At the ML-DFT-r2SCAN level, a (101) slab of AlY₂ (space group Pnma, #62) shows a work function of 3.3 eV. According to ML-r2SCAN on a learned potential's paths, Cd migration by the vacancy mechanism in CdBeSe2 (space group I-42d) (charge: 2, path: the easiest) has a migration barrier of 0.8 eV. According to an ML model of the study of adsorption in HSE06 (starting from r2SCAN+rVV10's structures), the (010) surface of Ag2HgSiTeS3 (space group Cm) has an adsorption energy of H by HSE06 of 0.5 eV. At the ML-r2SCAN+rVV10 level, H₂₆N₂O₁₀P₂Pb₁₈ (space group P1̄, #2) shows a predicted band gap of 1.8 eV. At the ML-DFT-r2SCAN level, SrZn2Ag3Ir6 (space group Fm-3m) shows a formation energy of 0.1 eV per atom. According to ML-DFT-r2SCAN, C₂Sb₃Y₅ (space group Pma2, #28) has a predicted band gap of 0.0 eV. At the ML-DFT-r2SCAN level, C₄GaZr₃ (space group Pm3̄m, #221) shows a phonon-limited resistivity at 300 K of 27 μΩ cm. At the ML-GW (G₀W₀@r2SCAN) level, H₂₇C₂₆S₃N₂ (space group P1̄, #2) shows a predicted band gap of 1.9 eV.